formula & space group & theory & equivalent Debye temperature for the first phonon frequency moment [K] \\
\hline
K2Hf4S7O2 & P-3m1 & ML-r²SCAN+rVV10 & 430 \\
MnMgS2 & Cm & ML-DFT (r2SCAN) & 429 \\
Nb5AuS & F-43m & ML-DFT (r2SCAN) & 339 \\
Sr2Ga2S5 & P-3m1 & ML-r²SCAN+rVV10 & 375 \\
HgNi3O4 & Pmn21 & ML-DFT (r2SCAN) & 608 \\
GeCr(PO4)2 & P21/m & ML-r²SCAN+U & 975 \\
BeInAsTe & R3m & ML-r²SCAN+rVV10 & 398 \\
Be4MnSe5 & R3m & ML-DFT (r2SCAN) & 538 \\
Er4HfTi3S14 & Pmna & ML-r²SCAN+rVV10 & 403 \\
orthorhombic perovskite CaRuO3 & - & ML-DFT (r2SCAN) & 641 \\
Cs2KIrF6 & Fm-3m & ML-DFT (r2SCAN) & 397 \\
Mg3AlBPtO8 & P-1 & ML-DFT (r2SCAN) & 905 \\
Ho2Mn(SO4)2(TeO3)2 & P-1 & ML-r²SCAN+U & 812 \\
BeSiS3 & C2/c & ML-r²SCAN+rVV10 & 643 \\
Ni3Si & Pmmn & ML-DFT (r2SCAN) & 447 \\
Fe5Al2C3 & R-3m & ML-DFT (r2SCAN) & 680 \\
Nb2Mn2GaSb & I-42d & ML-DFT (r2SCAN) & 358 \\
CaRh2Si2 & I4/mmm & ML-DFT (r2SCAN) & 459 \\
Ca2GaO4I & Pbcm & ML-r²SCAN+U & 593 \\
FeEuOS & Pca21 & ML-DFT (r2SCAN) & 424 \\
CaCu2 & Fd-3m & ML-DFT (r2SCAN) & 274 \\
Ni8Cu6Sb5 & I-4 & ML-r²SCAN+rVV10 & 296 \\
GeSiSe3 & P21/c & ML-r²SCAN+rVV10 & 345 \\
Li3Ga3SnO8 & Pna21 & ML-DFT (r2SCAN) & 742 \\